Crystal  Theory  Remark  VBO (first layer relative to the second layer) [eV]
LaAlₓSc₁₋ₓO₃ (x = 0.75)/PbZrₓGe₁₋ₓO₃ (x = 0.25) on a (001) LSAT substrate  an ML model of a dielectric-dependent hybrid + SOC  this method failed a lab check  -0.88
β-Ga2O3/β-AlIn0.25Ga0.75O3 on β-Al0.75Ga1.25O3(010)  an ML model of a dielectric-dependent hybrid + SOC  this method failed a lab check  0.06
PbHfₓTi₁₋ₓO₃ (x = 0.75)/CaHfO₃ on a (001) NdScO₃ substrate  an ML model of a dielectric-dependent hybrid + SOC  this method failed a lab check  1.24
β-(AlₓGa₁₋ₓ)₂O₃ (x = 0.25)/β-Al₁.₂₅In₀.₂₅Ga₀.₅O₃ on a (−201) β-In₂O₃ substrate  an ML model of a dielectric-dependent hybrid + SOC  this method failed a lab check  0.25
β-Ga₂O₃/β-(AlₓGa₁₋ₓ)₂O₃ (x = 0.125) on a (001) β-Al₁.₂₅In₀.₅Ga₀.₂₅O₃ substrate  an ML model of a dielectric-dependent hybrid + SOC  this method failed a lab check  -0.01
BaSnₓTi₁₋ₓO₃ (x = 0.5)/KₓNa₁₋ₓSbO₃ (x = 0.5) on a (001) SrTiO₃ substrate  an ML model of a dielectric-dependent hybrid + SOC  this method failed a lab check  0.45
LaGaO₃/LaAlₓSc₁₋ₓO₃ (x = 0.75) on a (001) BaTiO₃ substrate  an ML model of a dielectric-dependent hybrid + SOC  this method failed a lab check  -0.04
PbTiO₃/KTaₓNb₁₋ₓO₃ (x = 0.25) on a (001) NaSbO₃ substrate  an ML model of a dielectric-dependent hybrid + SOC  this method failed a lab check  1.36
PbTiO₃/LaScO₃ on a (001) SrHf₀.₇₅Ti₀.₂₅O₃ substrate  an ML model of a dielectric-dependent hybrid + SOC  this method failed a lab check  1.09
NaNbO3/CaSnO3 on Ca0.5Pb0.5Zr0.5Ge0.5O3(001)  an ML model of a dielectric-dependent hybrid + SOC  this method failed a lab check  0.79
β-(AlₓGa₁₋ₓ)₂O₃ (x = 0.375)/β-Al₀.₇₅Y₀.₅Ga₀.₇₅O₃ on a (001) β-Al₀.₅Ga₁.₅O₃ substrate  an ML model of a dielectric-dependent hybrid + SOC  this method failed a lab check  0.06
Sr₀.₅Pb₀.₅Zr₀.₇₅Ti₀.₂₅O₃/SrSnₓTi₁₋ₓO₃ (x = 0.5) on a (001) Sr₀.₅Pb₀.₅ZrO₃ substrate  an ML model of a dielectric-dependent hybrid + SOC  this method failed a lab check  0.93